{"compound": "Tl2SeO3", "space_group": "Pban, orthorhombic", "method": "ML-r2SCAN+rVV10", "predicted lowest direct energy gap with spin–orbit effects [eV]": 2.8}
{"compound": "Ag2Ba3S4", "space_group": "C2/m, monoclinic", "method": "ML-r2SCAN+rVV10", "phonon cutoff frequency [cm^-1]": 275}
{"compound": "RbYZnS3", "space_group": "Cmcm", "system": "N on S's site, in the growth that favours it most", "method": "ML-r2SCAN+rVV10 with HSE06 band edges", "remark": "further charges may be stable", "energy of formation for net charge -1 with the electron chemical potential at the VBM [eV]": 3.5}
{"compound": "C12H12Br2CdN4O6", "space_group": "Fdd2, orthorhombic", "method": "ML-r2SCAN", "r2SCAN band gap without spin-orbit coupling [eV]": 2.3}
{"compound": "MgTlCsCl4", "space_group": "P21/m, monoclinic", "method": "ML-r2SCAN+rVV10", "predicted lowest direct bandgap [eV]": 4.8}
{"compound": "Pu2Te3Se", "space_group": "P-3m1", "method": "ML-r2SCAN+rVV10", "longitudinal sound velocity vL [km/s]": 2.8}
{"compound": "Ag2Au2Sn", "space_group": "P4/mbm", "method": "ML-r2SCAN", "highest plasma frequency ωp in any direction [eV]": 6.7}
{"compound": "AgNdSi2", "space_group": "Pnma", "method": "ML-r2SCAN", "elastic constant C13 [GPa]": 56}